Estimates, from a fitted model

# ML-estimated fusion temperature [K]; ML-estimated thermal conductivity κ [W/m·K]; ML-estimated hardness [gigapascals]
CdSi, 770, 24.3, 2.72
Ba0.65Cd0.35F2, 1369, 1.88, 1.54
Rb3MnBr5, 772, 0.78, 0.332
Yb3Lu14Te2Bi6S12, 1875, 1.29, 3.53
TbBa6Sn4, 1438, 0.64, 1.54
ErSi2 (erbium disilicide), 1668, 27.8, 4.06
CeFeO3, 2103, 5.6, 8.1
Ti1.8Mn1.2, 1601, 13.9, 6.3
SeI4, 382, 0.62, 0.55
Sr(ReO4)2, 966, 1.96, 3.05
TbAs2, 1637, 3.99, 5.1
TmZn11, 1066, 41.5, 4.00
Cu2Zr, 1314, 21.8, 4.80
Li3PH6O, 557, 1.97, 1.87
Ag14H20HgN2O2F12, 558, 0.69, 1.30
RbTbTe4, 1242, 0.94, 1.47
Pr2Ga17, 806, 19.2, 3.73
Eu2Ga, 1075, 1.29, 1.15
Cs3Yb2SmI12, 931, 0.467, 0.67
Cs2Y2As2Se9, 1004, 0.64, 1.44
V2P5, 1520, 7.9, 9.0
Sc0.76Zr0.24F3.1, 1485, 5.4, 3.62
SbTe, 846, 1.05, 0.75
Yb11MnPb6, 1351, 0.85, 1.64